# Properties predicted by machine learning for real and hypothetical materials (not simulated directly)

compound & space group & system & functional & remark & result \\
\hline
Hf5Fe3Bi3Pd16Rh4 & P21, monoclinic & - & ML-r²SCAN & - & plasma frequency 2.20 eV \\
hexagonal MoS2(0001) with a NiGe(001) overlayer & - & - & ML-r²SCAN+rVV10 with HSE06 band edges & this method failed a lab check & Schottky barrier height for electrons 0.46 eV \\
magnesium germanium phosphide & Pna21, orthorhombic & Al at the Mg position (Al(Mg)) & ML-HSE06 & further charges may be stable & E(−/0) - E_VBM 2.15 eV \\
Sm-Pt-Zn compound Sm2PtZn3 & Cm, monoclinic & (20-1) surface & ML-r²SCAN & - & r²SCAN ΔE_ads(H) -0.54 eV \\
Pb(111) in contact with lithium niobate-type LiTaO3(11−20) & - & - & ML-r²SCAN+rVV10 & this method failed a lab check & interfacial cleavage energy 0.40 J m-2 \\
CsInBr2F2 & P4/mmm, tetragonal & - & ML-r²SCAN+rVV10 & - & electron effective mass 0.42 m0 \\
I4mm BaSrTi2O6(100) [perovskite (110)] on Pm-3m Sr3BiN(110) & - & - & ML-r²SCAN+rVV10 with HSE06 band edges & - & valence band offset ΔE_v (positive if lower in Sr3BiN) -3.53 eV \\
AgTaP2 (silver tantalum phosphide) & Cm, monoclinic & - & ML-HSE06 & - & E_f -0.37 eV atom⁻¹ \\
LaAl0.5Y0.5O3/BiGaO3 heterojunction, strained to Ba0.5Pb0.5GeO3 (001) & - & - & an ML model of a dielectric-dependent hybrid + spin-orbit coupling & this method failed a lab check & valence band offset ΔE_v (positive if lower in BiGaO3) -1.05 eV \\
Nb2Ni3Pt & P63/mmc & (10-10) surface & ML-r²SCAN & - & work function Φ 4.44 eV \\
(010) Sm4Lu6Ge2O19 surface & Cmc21, orthorhombic & from the bulk band edges & ML-r²SCAN & 4f levels left out & IP 6.57 eV \\
Sm2InSb (samarium indium antimonide) & P63/mmc, hexagonal & (10-10) surface & ML-r²SCAN & - & surface energy per unit area 0.74 J m-2 \\
MgZn2O3 (magnesium zinc oxide) & Cmc21, orthorhombic & (100) surface, from the bulk band edges & ML-HSE06 & - & IP 7.17 eV \\
Co3ZnN (cobalt zinc nitride) & Pm-3m, cubic & - & ML-PBEsol & - & bulk elastic modulus 239 GPa \\
(100) PdTaBO6 surface & C2/c, monoclinic & from the bulk band edges & ML-r²SCAN & - & IP 7.60 eV \\
trigonal Na4Ti5O12 & - & - & ML-r²SCAN+rVV10 & - & E_f -3.02 eV atom⁻¹ \\